Estimated by a model fitted to DFT

When the Zr(10-11)/NbRu(111) interface is calculated with ML-estimated r2SCAN+rVV10, the ideal work of separation (W_sep) is 4.6 J m-2.
We ran ML-estimated r2SCAN+rVV10 on the Mo3Si(111)/TaAs(001) interface and found that its ideal work of separation (W_sep) is 5 J m-2.
When B-ended ScB2(0001) covered by Cd(0001) is calculated with ML-estimated r2SCAN+rVV10 (remark: this method has passed no lab check, and failed one on pairs that react), the separation work is 2.1 J m-2.
We ran ML-estimated r2SCAN+rVV10 on the YH2(111)/SiC2N4(111) interface (remark: this method failed a lab check: work of separation) and found that its ideal work of separation (W_sep) is 1.2 J m-2.
When the MgB2(10-11)/CaMg2As2(0001) interface is calculated with ML-estimated r2SCAN+rVV10 (remark: this method failed a lab check: work of separation), the ideal work of separation (W_sep) is 1 J m-2.
When the P(010)/MgSe(100) interface is calculated with ML-estimated r2SCAN+rVV10, the ideal work of separation (W_sep) is 0.3 J m-2.
We ran ML-estimated r2SCAN+rVV10 on Pm-3n Nb3Te(110) on P63/mmc Mo2GaC(0001) and found that its ideal work of separation (W_sep) is 4.9 J m-2.
When Pmmn Ag3Sn(001) on P2/c MgWO4(010) is calculated with ML-estimated r2SCAN+rVV10 (remark: this method failed a lab check: work of separation), the ideal work of separation (W_sep) is 0.4 J m-2.